# A fitted model's guesses for materials that may not exist (not calculations)

With ML-r²SCAN, we obtain for a BaPbSnO4(010) slab in P2_12_12_1 an ionization energy of 5.7 eV.

With ML-r²SCAN, we obtain for a SnAs2O5(001) slab in Pbcn an ionization energy of 6.1 eV.

Calculations on a Mn3Ta2O8(121) slab in I4_1/a with ML-r²SCAN+U yield an ionization energy of 5.6 eV.

With ML-r²SCAN, we obtain for a CdBeSe2(010) slab in Pmn2_1 an ionization energy of 5.9 eV.

Calculations on an Al6Si2Sb3As3(010) slab in P-1 with ML-r²SCAN+rVV10 yield an ionization energy of 5.1 eV.

Calculations on the (100) surface of SbO2H in P21/c with ML-r²SCAN yield an ionization energy of 5.9 eV.

Calculations on a MgV2(PO4)2(20-1) slab in C2/c with ML-r²SCAN+U yield an ionization energy of 4.2 eV.

With ML-r²SCAN, we obtain for a SnVO3F(11-1) slab in C2/m an ionization energy of 5.6 eV.